Surrogate-model predictions for possibly hypothetical materials (not simulated directly).

Formula & Space group & System & Functional & Remark & Result \\
\hline
Al$_{4}$Y$_{3}$Ca$_{3}$Ba$_{6}$Ge$_{14}$ & Amm2 & - & ML-r²SCAN & - & bulk modulus 50.9 GPa \\
K4HfTiSn2S8 & P-1 & - & ML-r2SCAN+rVV10 & without LO-TO splitting & maximum zone-center phonon frequency (no LO-TO splitting) 353 cm⁻¹ \\
Ba3As2S8 & C2/m & - & ML-r2SCAN+rVV10 & - & conduction-band effective mass 0.53 m_0 \\
Li2ZnSiO4 & Cc & - & ML-r²SCAN & - & high-frequency dielectric constant ε$_{∞}$ 2.84 \\
CaAuO2 & C2/m & - & ML-r²SCAN & without LO-TO splitting & maximum zone-center phonon frequency (no LO-TO splitting) 587 cm⁻¹ \\
LaSiSb & Cmcm & - & ML-r²SCAN & - & bulk modulus 67 GPa \\
InAs/In0.5Al0.5As0.75Sb0.25 on GaAs(110) & - & - & ML-HSE06 with spin–orbit coupling & this method failed a lab check & conduction band discontinuity ΔE$_{c}$ (positive if higher in In$_{0.5}$Al$_{0.5}$As$_{0.75}$Sb$_{0.25}$) 0.55 eV \\
MnCaIO$_{7}$ & P2$_{1}$ & - & ML-HSE & - & predicted band gap 2.95 eV \\
SnNi$_{2}$Sb & P$\bar{6}$m2 & - & ML-r²SCAN & - & bulk modulus 127 GPa \\
HgAgBr$_{4}$ & C2/m & - & ML-r2SCAN+rVV10 & - & modulus of elasticity in shear 7.0 GPa \\
stack of two Bi$_{4}$O$_{3}$Se$_{3}$ monolayers & - & - & ML-r2SCAN+rVV10 & this method failed a lab check & separation work 0.353 J m-2 \\
Fm$\bar{3}$m CaF$_{2}$(111) on Ama2 Sr$_{2}$GeSe$_{4}$(010) & - & - & ML-r2SCAN+rVV10 & this method failed a lab check & interface separation energy 0.44 J m-2 \\
crystalline NbYN$_{2}$/amorphous Al$_{2}$O$_{3}$ & - & - & ML-r²SCAN & a learned potential made the glass & ideal work of separation with unrelaxed surfaces 1.94 J m-2 \\
BiAgOSe & P4/nmm & - & ML-r²SCAN & without LO-TO splitting & maximum zone-center phonon frequency (no LO-TO splitting) 411 cm⁻¹ \\
Sc$_{4}$Li$_{2}$Te$_{2}$O$_{5}$ & Pmm2 & - & ML-r²SCAN & - & high-frequency dielectric constant ε$_{∞}$ 6.13 \\
a-SiO$_{2}$/a-HfO$_{2}$ heterostructure with a ternary oxide interlayer of 75 cation% W and 25 cation% Sc & - & - & ML-r²SCAN & a learned potential made the glass; this method failed a lab check; the HfO2 is largely crystalline & gate threshold voltage shift -0.156 V \\
β-Al$_{0.25}$In$_{0.25}$Ga$_{1.5}$O$_{3}$/β-AlGaO$_{3}$ heterojunction grown on β-Al$_{0.5}$Ga$_{1.5}$O$_{3}$(010) & - & - & an ML model of a dielectric-dependent hybrid with spin–orbit coupling & this method failed a lab check & valence band discontinuity ΔE$_{v}$ (positive if higher in β-Al$_{0.25}$In$_{0.25}$Ga$_{1.5}$O$_{3}$) 0.04 eV \\
Ir$_{4}$YCa & F$\bar{4}$3m & - & ML-r²SCAN & - & modulus of elasticity in shear 74 GPa \\
GaHg$_{2}$AgSe$_{4}$ & I$\bar{4}$2m & neutral Se-site vacancy (VSe), under selenium-rich conditions & ML-r²SCAN & - & formation enthalpy 1.65 eV \\
YN & P6$_{3}$/mmc & - & ML-r²SCAN & - & ε$_{∞}$ (r2SCAN) 6.46 \\
Zn$_{2}$Al$_{6}$BeSi$_{2}$GeN$_{12}$ & P4$_{2}$nm & - & ML-GW (G₀W₀@r2SCAN) & - & predicted band gap 5.35 eV \\
Cd$_{0.5}$Zn$_{0.5}$Se/Al$_{0.125}$Ga$_{0.875}$As$_{0.375}$Sb$_{0.625}$ heterojunction grown on InP(001) & - & - & ML-HSE06 with spin–orbit coupling & this method failed a lab check & conduction band discontinuity ΔE$_{c}$ (positive if higher in Al$_{0.125}$Ga$_{0.875}$As$_{0.375}$Sb$_{0.625}$) 0.44 eV \\
VYLiO$_{4}$ & Pnma & - & ML-HSE & - & predicted band gap 2.81 eV \\
non-crystalline Si-W-O-N (cation ratio Si:W = 74:26, N/(N+O) = 0.43) & - & - & ML-r2SCAN+rVV10 & a learned potential made the glass & Young's modulus E 123 GPa \\